Machine-learning estimates, not calculations

surrogate HSE06 gives a defect pair of a H interstitial defect and Cd at the Hf position (H_{i}–Cd_{Hf}) in polar orthorhombic hafnia (space group Pca21, #29) a binding energy Eb (isolated defects minus complex) for Cd_{Hf}^- + H_{i}^+ → (Cd_{Hf}-H_{i})^0 of 0.59 eV.